Surrogate-model predictions

| crystal | functional | remark | work of separation [J/m²] |
|---|---|---|---|
| KBr (100) (Fm$\bar{3}$m) with a Ta$_{5}$B$_{6}$ (010) (Cmmm) overlayer | estimated r2SCAN+rVV10 | this method failed a lab check: work of separation | 0.46 |
| AgCd$_{2}$GaS$_{4}$ (010) (Pmn2$_{1}$) with a ZrPtGe (001) (Pnma) overlayer | estimated r2SCAN+rVV10 | this method failed a lab check: work of separation | 1.63 |
| NbAs (101) (I4$_{1}$md) with a VNi$_{3}$ (112) (I4/mmm) overlayer | estimated r2SCAN+rVV10 | - | 3.65 |
| P63/mcm Zr5Si3(10-10) on Fddd BaAu2P4(001) | estimated r2SCAN+rVV10 | this method failed a lab check: work of separation | 3.07 |
| InOF (101) (Fddd) with a Ba$_{2}$BiSbO$_{6}$ (10$\bar{1}$4) (R$\bar{3}$) overlayer | estimated r2SCAN+rVV10 | - | 1.58 |
| InSe (0001) (P$\bar{6}$m2) with a Fe (111) (Im$\bar{3}$m) overlayer | estimated r2SCAN+rVV10 | this method failed a lab check: work of separation | 1.49 |
| Ta$_{2}$AlC (0001) (P6$_{3}$/mmc) with a Rh (111) (Fm$\bar{3}$m) overlayer | estimated r2SCAN+rVV10 | - | 6.38 |
| rhombohedral PtTe(0001)/cubic Rb₂PtCl₆(110) junction | estimated r2SCAN+rVV10 | this method failed a lab check: work of separation | 0.22 |
| P4/mmm BaNb7O9(001) on P42/mnm CrO2(100) | estimated r2SCAN+rVV10 | - | 1.93 |
| ZnCl$_{2}$ (110) (Pna2$_{1}$) with a RbN$_{3}$ (101) (I4/mcm) overlayer | estimated r2SCAN+rVV10 | - | 0.7 |
| Nb$_{5}$Ge$_{3}$ (211) (I4/mcm) with a V$_{3}$Si (110) (Pm$\bar{3}$n) overlayer | estimated r2SCAN+rVV10 | - | 4.38 |
| P-1 CaGe2O5(100) on I-42m Zr3GeO8(001) | estimated r2SCAN+rVV10 | - | 1.23 |
| PdCoO$_{2}$ (01$\bar{1}$2) (R$\bar{3}$m) with a FeRh (110) (Pm$\bar{3}$m) overlayer | estimated r2SCAN+rVV10 | - | 3.11 |
| SrTl (110) (Pm$\bar{3}$m) with a Pd$_{2}$Ge (10$\bar{1}$0) (P$\bar{6}$2m) overlayer | estimated r2SCAN+rVV10 | - | 2.26 |
| CrBr$_{3}$ (0001) (R$\bar{3}$) with a SrTl (110) (Pm$\bar{3}$m) overlayer | estimated r2SCAN+rVV10 | this method failed a lab check: work of separation | 0.48 |
| GdNbO$_{4}$ (110) (C2/c) with a CuGaS$_{2}$ (101) (I$\bar{4}$2d) overlayer | estimated r2SCAN+rVV10 | - | 0.91 |